## CuNiHf [I4mm]
ML-DFT (r2SCAN) results
C33: 276 GPa

## CaCo2CuSiO6 [P21/c]
ML-r²SCAN+U and HSE06 results
C33: 212 GPa

## Sr5BaO6 [P63]
ML-DFT (r2SCAN) results
C33: 153 GPa

## Sr5Ca7 [Pmm2]
ML-DFT (r2SCAN) results
C33: 24 GPa

## Rh5VSc4 [P4/mmm]
ML-DFT (r2SCAN) results
C33: 221 GPa

## GaAu2Ca [P6_3/mmc]
ML-DFT (r2SCAN) results
C33: 85 GPa

## ordered Zr0.75Ti0.25Nb2 [R3m]
ML-DFT (r2SCAN) results
C33: 187 GPa

## In2Ni3F8 [C2/m]
ML-r²SCAN+U+rVV10 results
C33: 49 GPa

## Ba2BiUS6 [C2/m]
ML-r²SCAN+rVV10 results
C33: 93 GPa

## AsPH2N4 [P2_1/m]
ML-DFT (r2SCAN) results
C33: 90 GPa

## Ir2Zn2Mn2LaCa [Amm2]
ML-DFT (r2SCAN) results
C33: 133 GPa

## NiCaGe2 [P-4m2]
ML-DFT (r2SCAN) results
C33: 134 GPa

## Pt18GaAl2YLa2 [Cm]
ML-DFT (r2SCAN) results
C33: 266 GPa

## InMnAgTe3 [Cm]
ML-r²SCAN+rVV10 results
C33: 58 GPa

## AlFeYO [P4/nmm]
ML-DFT (r2SCAN) results
C33: 148 GPa

## In2YSc3 [P4/mmm]
ML-DFT (r2SCAN) results
C33: 84 GPa

## WIrTi4Ta3C6 [P4/mmm]
ML-DFT (r2SCAN) results
C33: 532 GPa

## GaZr2Ti2C3 [P6_3/mmc]
ML-DFT (r2SCAN) results
C33: 315 GPa

## PtGaMnO6 [P4_2nm]
ML-r²SCAN+U and HSE06 results
C33: 476 GPa

## Al2Mn2YLaC [Cm]
ML-DFT (r2SCAN) results
C33: 137 GPa

## AgSc2Y [Immm]
ML-DFT (r2SCAN) results
C33: 103 GPa

## HfNa2BaF8 [P2/m]
ML-DFT (r2SCAN) results
C33: 81 GPa

## GaPdBa [P4/nmm]
ML-r²SCAN+rVV10 results
C33: 26 GPa

## MoCrGaO6 [Pc]
ML-r²SCAN+U results
C33: 441 GPa

## CuCoZr [Cmcm]
ML-DFT (r2SCAN) results
C33: 232 GPa

## RhNiLa2O6 [P2_1/c]
ML-r²SCAN+U results
C33: 256 GPa

## RhBaGeN [P4/nmm]
ML-DFT (r2SCAN) results
C33: 160 GPa

## VSrTlO4 [Pnma]
ML-DFT (r2SCAN) results
C33: 102 GPa

## Ca2BeWO6 [C2/m]
ML-DFT (r2SCAN) results
C33: 283 GPa

## K3TlS3 [P21/c]
ML-r²SCAN+rVV10 results
C33: 35 GPa

## V2MnNa2BaO8 [P-3]
ML-r²SCAN+U results
C33: 123 GPa

## Mn3Sr [C2/m]
ML-r²SCAN+rVV10 results
C33: 70 GPa